* Zn₂Al₂Se₅ (C2, no. 5): ML-r2SCAN electronic permittivity by r2SCAN 5.76
* ScWN₃(110) surface (C2/c, no. 15): ML-r2SCAN ionization energy 5.91 eV
* In–Te–S glass (34 at.% In, 46 at.% Te and 20 at.% S): ML-r2SCAN+rVV10 (remark: a learned potential made the glass) Young's modulus 27.4 GPa
* FeIn(BO₃)₂ (R3̄, no. 148), 300 K: ML-r2SCAN+U isotopically pure lattice thermal conductivity 14.0 W/(m K)
* titanium dioxide (112) (I4₁/amd)/orthorhombic iron diselenide (101): ML-r2SCAN+rVV10 with HSE06 band edges valence offset (film less substrate) -2.70 eV
* zirconium trisulfide monolayer in contact with gold(110): ML-r2SCAN+rVV10 unrelaxed work of separation 0.71 J/m²
* CaLaMgTaO₆(001) surface (Pc, no. 7): ML-r2SCAN surface energy 1.41 J/m2
* LaNdEr₂Ni₃Mo₃ (C2, no. 5): ML-r2SCAN plasma frequency 2.20 eV
* magnesium tungstate (C2/m, no. 12), manganese dopant on a tungsten site (Mn_W): ML-DD-RSH-CAM (remark: further charges may be stable) transition level above valence band (0/-1) 2.79 eV
* interface of Ga₀.₂₅Al₀.₇₅P with gallium antimonide on AlAs(001): ML-HSE06+SOC (remark: this method failed a lab check) hole barrier from the first layer into the second -1.77 eV
* L12 VRh₃(100)/cubic platinum diphosphide (100) interface: ML-r2SCAN+rVV10 with HSE06 band edges (remark: this method failed a lab check) electron barrier 1.07 eV
* monolayer PtSe2 on ZrSiS: ML-r2SCAN+rVV10 unrelaxed work of separation 0.30 J/m²
* Ti3MnC2H (Pbcm), (011) surface: ML-r2SCAN work function 3.69 eV
* interface of β-Al₀.₂₅In₀.₂₅Ga₁.₅O₃ with β-AlGaO₃ on β-Al₁.₅In₀.₂₅Ga₀.₂₅O₃(001): an ML model of a dielectric-dependent hybrid+SOC (remark: this method failed a lab check) hole barrier from the first layer into the second 0.17 eV
* tetragonal tin(100) with a monoclinic dicopper tin trisulfide (010) overlayer: ML-r2SCAN+rVV10 (remark: this method failed a lab check) work of separation 0.82 J/m²
* FeCo₂Ge₃(010) surface (Cmmm, no. 65): ML-r2SCAN adsorption energy of N by r2SCAN 0.30 eV